junction between β-Al0.75In0.25GaO3 and β-Al0.5In0.25Ga1.25O3 on a (010) β-Al0.75In0.5Ga0.75O3 substrate; an ML model of a dielectric-dependent hybrid + spin-orbit coupling (remark: this method failed a lab check); VBM of β-Al0.75In0.25GaO3 relative to β-Al0.5In0.25Ga1.25O3 -0.08 eV
K0.5Na0.5Nb0.5Sb0.5O3/NaSbO3 on NdGaO3(001); an ML model of a dielectric-dependent hybrid + spin-orbit coupling (remark: this method failed a lab check); VBM of K0.5Na0.5Nb0.5Sb0.5O3 relative to NaSbO3 0.33 eV
junction between PbZrO3 and KNbO3 on a (001) LaYO3 substrate; an ML model of a dielectric-dependent hybrid + spin-orbit coupling (remark: this method failed a lab check); VBM of PbZrO3 relative to KNbO3 0.38 eV
junction between BiAl0.5Sc0.5O3 and KTaO3 on a (001) BaZr0.75Ge0.25O3 substrate; an ML model of a dielectric-dependent hybrid + spin-orbit coupling (remark: this method failed a lab check); VBM of BiAl0.5Sc0.5O3 relative to KTaO3 0.42 eV
junction between PbZr0.25Hf0.75O3 and Ca0.5Pb0.5SnO3 on a (001) KTaO3 substrate; an ML model of a dielectric-dependent hybrid + spin-orbit coupling (remark: this method failed a lab check); VBM of PbZr0.25Hf0.75O3 relative to Ca0.5Pb0.5SnO3 0.02 eV
junction between PbSnO3 and KNbO3 on a (001) Sr0.5Pb0.5HfO3 substrate; an ML model of a dielectric-dependent hybrid + spin-orbit coupling (remark: this method failed a lab check); VBM of PbSnO3 relative to KNbO3 0.21 eV
junction between β-Al0.5In0.25Ga1.25O3 and β-AlGaO3 on a (001) β-Al0.75Ga1.25O3 substrate; an ML model of a dielectric-dependent hybrid + spin-orbit coupling (remark: this method failed a lab check); VBM of β-Al0.5In0.25Ga1.25O3 relative to β-AlGaO3 0.23 eV
junction between β-Al0.75In0.25GaO3 and β-(Al0.375Ga0.625)2O3 on a (001) β-AlGaO3 substrate; an ML model of a dielectric-dependent hybrid + spin-orbit coupling (remark: this method failed a lab check); VBM of β-Al0.75In0.25GaO3 relative to β-Al0.75Ga1.25O3 0.08 eV
junction between PbZrO3 and CaSnO3 on a (001) SrTiO3 substrate; an ML model of a dielectric-dependent hybrid + spin-orbit coupling (remark: this method failed a lab check); VBM of PbZrO3 relative to CaSnO3 1.69 eV
PbTiO3/NaNbO3 on SrTiO3(001); an ML model of a dielectric-dependent hybrid + spin-orbit coupling (remark: this method failed a lab check); VBM of PbTiO3 relative to NaNbO3 1.28 eV
junction between BaSnO3 and La0.5Bi0.5In0.5Y0.5O3 on a (001) PbZr0.75Ti0.25O3 substrate; an ML model of a dielectric-dependent hybrid + spin-orbit coupling (remark: this method failed a lab check); VBM of BaSnO3 relative to La0.5Bi0.5In0.5Y0.5O3 -1.41 eV
β-Al1.25In0.25Ga0.5O3/β-AlIn0.5Ga0.5O3 on β-Al0.75In0.25GaO3(010); an ML model of a dielectric-dependent hybrid + spin-orbit coupling (remark: this method failed a lab check); VBM of β-Al1.25In0.25Ga0.5O3 relative to β-AlIn0.5Ga0.5O3 -0.10 eV
junction between β-Al0.25In0.5Ga1.25O3 and β-Al1.25In0.25Ga0.5O3 on a (010) β-Al0.75In0.25GaO3 substrate; an ML model of a dielectric-dependent hybrid + spin-orbit coupling (remark: this method failed a lab check); VBM of β-Al0.25In0.5Ga1.25O3 relative to β-Al1.25In0.25Ga0.5O3 0.30 eV
junction between SrZr0.5Hf0.5O3 and Ba0.5Ca0.5Hf0.25Ti0.75O3 on a (001) SrTiO3 substrate; an ML model of a dielectric-dependent hybrid + spin-orbit coupling (remark: this method failed a lab check); VBM of SrZr0.5Hf0.5O3 relative to Ba0.5Ca0.5Hf0.25Ti0.75O3 -0.46 eV
junction between β-Al1.25In0.5Ga0.25O3 and β-(Al0.75In0.25)2O3 on a (010) β-AlGaO3 substrate; an ML model of a dielectric-dependent hybrid + spin-orbit coupling (remark: this method failed a lab check); VBM of β-Al1.25In0.5Ga0.25O3 relative to β-Al1.5In0.5O3 0.12 eV
YInO3/PbHfO3 on BaSnO3(001); an ML model of a dielectric-dependent hybrid + spin-orbit coupling (remark: this method failed a lab check); VBM of YInO3 relative to PbHfO3 -0.62 eV
junction between β-Al0.5In0.5GaO3 and β-Al1.25In0.5Ga0.25O3 on a (010) β-Al0.5Ga1.5O3 substrate; an ML model of a dielectric-dependent hybrid + spin-orbit coupling (remark: this method failed a lab check); VBM of β-Al0.5In0.5GaO3 relative to β-Al1.25In0.5Ga0.25O3 0.37 eV
junction between β-Al1.25In0.5Ga0.25O3 and β-(Al0.25Ga0.75)2O3 on a (010) β-Al0.25In0.25Ga1.5O3 substrate; an ML model of a dielectric-dependent hybrid + spin-orbit coupling (remark: this method failed a lab check); VBM of β-Al1.25In0.5Ga0.25O3 relative to β-Al0.5Ga1.5O3 -0.24 eV
junction between β-Al0.25In0.5Ga1.25O3 and β-Al0.5In0.5GaO3 on a (010) β-Al0.25Ga1.75O3 substrate; an ML model of a dielectric-dependent hybrid + spin-orbit coupling (remark: this method failed a lab check); VBM of β-Al0.25In0.5Ga1.25O3 relative to β-Al0.5In0.5GaO3 -0.07 eV
junction between β-(Al0.375Ga0.625)2O3 and β-(Al0.625Ga0.375)2O3 on a (001) β-Al1.25In0.25Ga0.5O3 substrate; an ML model of a dielectric-dependent hybrid + spin-orbit coupling (remark: this method failed a lab check); VBM of β-Al0.75Ga1.25O3 relative to β-Al1.25Ga0.75O3 0.14 eV
junction between Ca0.5Pb0.5SnO3 and KTaO3 on a (001) Ba0.5Sr0.5TiO3 substrate; an ML model of a dielectric-dependent hybrid + spin-orbit coupling (remark: this method failed a lab check); VBM of Ca0.5Pb0.5SnO3 relative to KTaO3 0.87 eV
junction between KTaO3 and NaSbO3 on a (001) La0.5Bi0.5ScO3 substrate; an ML model of a dielectric-dependent hybrid + spin-orbit coupling (remark: this method failed a lab check); VBM of KTaO3 relative to NaSbO3 0.41 eV
β-Al1.25In0.25Ga0.5O3/β-Al0.25Ga1.75O3 on β-Al1.25In0.5Ga0.25O3(001); an ML model of a dielectric-dependent hybrid + spin-orbit coupling (remark: this method failed a lab check); VBM of β-Al1.25In0.25Ga0.5O3 relative to β-Al0.25Ga1.75O3 -0.23 eV
junction between BiGaO3 and KTaO3 on a (001) NaNbO3 substrate; an ML model of a dielectric-dependent hybrid + spin-orbit coupling (remark: this method failed a lab check); VBM of BiGaO3 relative to KTaO3 1.07 eV
junction between β-Al0.5In0.5GaO3 and β-(In0.25Ga0.75)2O3 on a (001) β-Al0.5In0.25Ga1.25O3 substrate; an ML model of a dielectric-dependent hybrid + spin-orbit coupling (remark: this method failed a lab check); VBM of β-Al0.5In0.5GaO3 relative to β-In0.5Ga1.5O3 0.10 eV
junction between NaTaO3 and Ba0.5Sr0.5TiO3 on a (001) SrTiO3 substrate; an ML model of a dielectric-dependent hybrid + spin-orbit coupling (remark: this method failed a lab check); VBM of NaTaO3 relative to Ba0.5Sr0.5TiO3 -0.65 eV
junction between BaTiO3 and CaZrO3 on a (001) KTaO3 substrate; an ML model of a dielectric-dependent hybrid + spin-orbit coupling (remark: this method failed a lab check); VBM of BaTiO3 relative to CaZrO3 0.76 eV
SrSnO3/KTa0.5Nb0.5O3 on LaScO3(001); an ML model of a dielectric-dependent hybrid + spin-orbit coupling (remark: this method failed a lab check); VBM of SrSnO3 relative to KTa0.5Nb0.5O3 -0.62 eV
junction between β-Al1.5In0.25Ga0.25O3 and β-(Al0.625Ga0.375)2O3 on a (−201) β-Ga2O3 substrate; an ML model of a dielectric-dependent hybrid + spin-orbit coupling (remark: this method failed a lab check); VBM of β-Al1.5In0.25Ga0.25O3 relative to β-Al1.25Ga0.75O3 0.10 eV
junction between β-(Al0.75In0.25)2O3 and β-(Al0.25Ga0.75)2O3 on a (−201) β-Ga2O3 substrate; an ML model of a dielectric-dependent hybrid + spin-orbit coupling (remark: this method failed a lab check); VBM of β-Al1.5In0.5O3 relative to β-Al0.5Ga1.5O3 -0.03 eV
junction between β-(Al0.75Ga0.25)2O3 and β-Al0.75In0.5Ga0.75O3 on a (010) β-Ga2O3 substrate; an ML model of a dielectric-dependent hybrid + spin-orbit coupling (remark: this method failed a lab check); VBM of β-Al1.5Ga0.5O3 relative to β-Al0.75In0.5Ga0.75O3 -0.17 eV
junction between LaAl0.75Sc0.25O3 and AgNb0.25Sb0.75O3 on a (001) AgNbO3 substrate; an ML model of a dielectric-dependent hybrid + spin-orbit coupling (remark: this method failed a lab check); VBM of LaAl0.75Sc0.25O3 relative to AgNb0.25Sb0.75O3 -0.51 eV